Estimated by a model fitted to DFT

Formula	Functional	Remark	Work of separation [J/m²]
cubic MgSe(100)/orthorhombic Bi₂SiO₅(110) interface	ML-estimated r2SCAN+rVV10	-	0.4
tetragonal Ti₅Te₄(100)/tetragonal Cu₂ZnGeS₄(110) interface	ML-estimated r2SCAN+rVV10	this method failed a lab check: work of separation	0.6
cubic Li₂S(110)/tetragonal RbAlF₄(100) interface	ML-estimated r2SCAN+rVV10	-	0.7
Pm-3m LuPd(100) on P63/mmc Ti(10-11)	ML-estimated r2SCAN+rVV10	-	3.6
cubic Si(111)/rhombohedral CrCl₃(0001) interface	ML-estimated r2SCAN+rVV10	-	0.3
α-Po(100)/tetragonal InPS₄(100) interface	ML-estimated r2SCAN+rVV10	this method failed a lab check: work of separation	0.3
cubic ZrN(100)/trirutile MgSb₂O₆(100) interface	ML-estimated r2SCAN+rVV10	this method failed a lab check: work of separation	3
tetragonal Ti₅Si₄(100)/monoclinic NbAs₂(001) interface	ML-estimated r2SCAN+rVV10	-	3.3
fcc Cu(111)/monoclinic Nb₂O₅(001) interface	ML-estimated r2SCAN+rVV10	this method failed a lab check: work of separation	0.8
tetragonal TiAl(001)/α-Pa(101) interface	ML-estimated r2SCAN+rVV10	-	3.6
Im-3m Na(100) on Fm-3m RbCl(100)	ML-estimated r2SCAN+rVV10	this method failed a lab check: work of separation	0.1
cubic BaO(100)/monoclinic ZrSe₃(001) interface	ML-estimated r2SCAN+rVV10	-	0.4
orthorhombic NiGe(101)/tetragonal CrO₂(110) interface	ML-estimated r2SCAN+rVV10	-	1.5
trigonal CaMg₂Sb₂(0001)/orthorhombic BaSiO₃(001) interface	ML-estimated r2SCAN+rVV10	-	0.8
fcc Pd(100)/fluorite-type HgF₂(111) interface	ML-estimated r2SCAN+rVV10	this method failed a lab check: work of separation	1.4
film of TiAl(101) on N-terminated Ta₂N(0001) (ε-Fe2N type)	ML-estimated r2SCAN+rVV10	this method has passed no lab check, and failed one on pairs that react	3.7
fcc Ag(110)/α-AlAsO₄(10-12) interface	ML-estimated r2SCAN+rVV10	this method failed a lab check: work of separation	1.9
hexagonal WSe₂(0001)/rhombohedral B(10-11) interface	ML-estimated r2SCAN+rVV10	-	0.8
cubic RuAl(100)/orthorhombic MgTe₂O₅(010) interface	ML-estimated r2SCAN+rVV10	this method failed a lab check: work of separation	1.7
tetragonal WO₃(001)/cubic LaN(100) interface	ML-estimated r2SCAN+rVV10	-	1.1
cubic BeS(110)/rhombohedral Ga₂O₃(10-11) interface	ML-estimated r2SCAN+rVV10	-	1.3
cubic ZrIr₃(111)/tetragonal Zr₂Si(001) interface	ML-estimated r2SCAN+rVV10	-	4.7
rock-salt NdSb(100)/zircon-type HfSiO₄(110) interface	ML-estimated r2SCAN+rVV10	this method failed a lab check: work of separation	0.7
Au(001) on ZrN(001) (rock salt structure)	ML-estimated r2SCAN+rVV10	this method has passed no lab check, and failed one on pairs that react	2.4
P-6m2 WC(10-10) on P-3m1 HfSe2(0001)	ML-estimated r2SCAN+rVV10	this method failed a lab check: work of separation	0.4
I4/m Ti4O5(001) on Fm-3m LaSb(100)	ML-estimated r2SCAN+rVV10	-	1.4
I-42d CdSnP2(101) on F-43m GaSb(110)	ML-estimated r2SCAN+rVV10	-	0.9
Pm-3m PrMg(110) on Pm-3m ScPt(110)	ML-estimated r2SCAN+rVV10	-	2.1
cubic Mo₃Si(100)/bcc Cr(111) interface	ML-estimated r2SCAN+rVV10	-	4.4
body-centered tetragonal In(001)/cubic GaP(100) interface	ML-estimated r2SCAN+rVV10	this method failed a lab check: work of separation	1.4
cubic YP(100)/tetragonal InGaP₂(001) [zincblende (100)] interface	ML-estimated r2SCAN+rVV10	this method failed a lab check: work of separation	1.2
rhombohedral Sb(0001)/cubic VH₂(111) interface	ML-estimated r2SCAN+rVV10	-	0.7